amorphous AlScOxNy (Al:Sc = 96:4, O:N = 71:29)
functional: ML-r2SCAN+rVV10
remark: a learned potential made the glass
density: 3.13 g/cc

amorphous Ge6Sb8Se86
functional: ML-r2SCAN+rVV10
remark: a learned potential made the glass
density: 4.41 g/cc

amorphous Zr oxynitride with 19% N
functional: ML-r2SCAN+rVV10
remark: a learned potential made the glass
density: 5.55 g/cc

amorphous Zn0.63Ge0.19Al0.14W0.04O1.34
functional: ML-r2SCAN+rVV10
remark: a learned potential made the glass
density: 5.08 g/cc

amorphous As15Ge32S53
functional: ML-r2SCAN+rVV10
remark: a learned potential made the glass
density: 3.31 g/cc

amorphous Zn0.65Sn0.25Ga0.1O1.3
functional: ML-r2SCAN+rVV10
remark: a learned potential made the glass
density: 5.93 g/cc

amorphous NbHfOxNy (Nb:Hf = 65:35, O:N = 54:46)
functional: ML-r2SCAN+rVV10
remark: a learned potential made the glass
density: 6.78 g/cc

amorphous Ag50Se50
functional: ML-r2SCAN+rVV10
remark: a learned potential made the glass
density: 6.82 g/cc

amorphous Fe19Ni77W4
functional: ML-r2SCAN meta-GGA
remark: a learned potential made the glass
density: 9.39 g/cc

amorphous In18S11Te71
functional: ML-r2SCAN+rVV10
remark: a learned potential made the glass
density: 5.57 g/cc

amorphous Al0.7P0.23Nb0.07O1.8
functional: ML-r2SCAN+rVV10
remark: a learned potential made the glass
density: 3.09 g/cc

amorphous Sb61In18Te21
functional: ML-r2SCAN+rVV10
remark: a learned potential made the glass
density: 6.22 g/cc